Estimates for ideal, clean interfaces

formula; theory; remark; result
LaZn(110) (Pm-3m)/ThIr5(0001) (P6/mmm) interface; ML-predicted r2SCAN+rVV10; -; ideal work of separation (W_sep) 4.43 J m⁻²
Pnma SrNbO3(100) on P-4m2 CdZnTe2(100) [zincblende (110)]; ML-predicted r2SCAN+rVV10; this method failed a lab check: work of separation; ideal work of separation (W_sep) 1.02 J m⁻²
trinickel diselenide (01-12) (R32)/niobium phosphide (101) (I41md) interface; ML-predicted r2SCAN+rVV10; -; ideal work of separation (W_sep) 2.7 J m⁻²
YGe(001) (Cmcm)/YPt2(110) (Fd-3m) interface; ML-predicted r2SCAN+rVV10; -; ideal work of separation (W_sep) 2.68 J m⁻²
Ta3B2(100) (P4/mbm)/yttrium fluoride (010) (Pnma) interface; ML-predicted r2SCAN+rVV10; this method failed a lab check: work of separation; ideal work of separation (W_sep) 0.9 J m⁻²
cobalt(110) (Fm-3m)/CoGa3(001) (P42/mnm) interface; ML-predicted r2SCAN+rVV10; -; ideal work of separation (W_sep) 3.72 J m⁻²
silver gallium selenide (110) (I-42d)/sodium hydride (100) (Fm-3m) interface; ML-predicted r2SCAN+rVV10; -; ideal work of separation (W_sep) 0.38 J m⁻²
distrontium germanide (100) (Pnma)/zinc oxide (10-10) (P63mc) interface; ML-predicted r2SCAN+rVV10; -; ideal work of separation (W_sep) 1.62 J m⁻²
neodymium diselenide (100) (P21/c)/bismuth oxybromide (001) (P4/nmm) interface; ML-predicted r2SCAN+rVV10; -; ideal work of separation (W_sep) 0.3 J m⁻²
hafnium digermanide (010) (Cmcm)/Zr5Si3(10-10) (P63/mcm) interface; ML-predicted r2SCAN+rVV10; -; ideal work of separation (W_sep) 3.86 J m⁻²
AuSn4(110) (Ccce)/titanium carbide (100) (Fm-3m) interface; ML-predicted r2SCAN+rVV10; -; ideal work of separation (W_sep) 1.55 J m⁻²
Pbam Pb3O4(110) on F-43m BeS(111)B; ML-predicted r2SCAN+rVV10; -; ideal work of separation (W_sep) 1.34 J m⁻²
CuZn(110) bonded to calcium stannate (001) (orthorhombic perovskite type); ML-predicted r2SCAN+rVV10; this method failed a lab check: a work of adhesion's change between two substrates; separation work 1.22 J m⁻²
ThNi2(0001) (P6/mmm)/indium(001) (I4/mmm) interface; ML-predicted r2SCAN+rVV10; -; ideal work of separation (W_sep) 2.82 J m⁻²
molybdenum disulfide (0001) (R3m)/zinc germanium arsenide (100) (I-42d) interface; ML-predicted r2SCAN+rVV10; -; ideal work of separation (W_sep) 0.22 J m⁻²
strontium carbonate (101) (Pnma)/praseodymium aluminate (01-12) (R-3c) interface; ML-predicted r2SCAN+rVV10; -; ideal work of separation (W_sep) 1.29 J m⁻²
molybdenum diboride (10-11) (R-3m)/HgIn(01-12) (R-3m) interface; ML-predicted r2SCAN+rVV10; -; ideal work of separation (W_sep) 2.3 J m⁻²
Cr3C(011) (Pnma)/iridium(110) (Fm-3m) interface; ML-predicted r2SCAN+rVV10; -; ideal work of separation (W_sep) 5.99 J m⁻²
Pa-3 PdSb2(100) on Fm-3m Ag(100); ML-predicted r2SCAN+rVV10; -; ideal work of separation (W_sep) 1.54 J m⁻²
scandium digermanide (010) (Cmcm)/hafnium triselenide (001) (P21/m) interface; ML-predicted r2SCAN+rVV10; this method failed a lab check: work of separation; ideal work of separation (W_sep) 1.64 J m⁻²
Pnma CaZrO3(001) on F-43m GaAs(110); ML-predicted r2SCAN+rVV10; -; ideal work of separation (W_sep) 1.24 J m⁻²
SrAgP(10-12) (P63/mmc)/LaCuO2(11-20) (R-3m) interface; ML-predicted r2SCAN+rVV10; -; ideal work of separation (W_sep) 0.96 J m⁻²
actinium(111) (Fm-3m)/tantalum disulfide (0001) (P63/mmc) interface; ML-predicted r2SCAN+rVV10; -; ideal work of separation (W_sep) 2.49 J m⁻²
Fm-3m CoSi2(110) on P6/mmm Li3N(10-10); ML-predicted r2SCAN+rVV10; this method failed a lab check: work of separation; ideal work of separation (W_sep) 1.48 J m⁻²
P6322 Ni3N(10-11) on P-3m1 La2O3(01-11); ML-predicted r2SCAN+rVV10; this method failed a lab check: work of separation; ideal work of separation (W_sep) 1.55 J m⁻²
palladium(111) (Fm-3m)/germanium telluride (111) (Fm-3m) interface; ML-predicted r2SCAN+rVV10; this method failed a lab check: work of separation; ideal work of separation (W_sep) 2.12 J m⁻²
copper dialuminide (101) (I4/mcm)/SmSF(001) (P4/nmm) interface; ML-predicted r2SCAN+rVV10; this method failed a lab check: work of separation; ideal work of separation (W_sep) 1.04 J m⁻²
titanium nitride (100) (Fm-3m)/erbium arsenide (100) (Fm-3m) interface; ML-predicted r2SCAN+rVV10; -; ideal work of separation (W_sep) 1.24 J m⁻²
Cmcm TiSi2(010) on Pnma Sr2Si(100); ML-predicted r2SCAN+rVV10; this method failed a lab check: work of separation; ideal work of separation (W_sep) 1.55 J m⁻²
Ho2O2Se(0001) (P-3m1)/boron nitride (0001) (P63/mmc) interface; ML-predicted r2SCAN+rVV10; -; ideal work of separation (W_sep) 0.26 J m⁻²
tungsten(110) (Im-3m)/PtSn2(111) (Fm-3m) interface; ML-predicted r2SCAN+rVV10; -; ideal work of separation (W_sep) 2.52 J m⁻²
tungsten(100) (Pm-3n)/titanium(10-11) (P63/mmc) interface; ML-predicted r2SCAN+rVV10; -; ideal work of separation (W_sep) 5.48 J m⁻²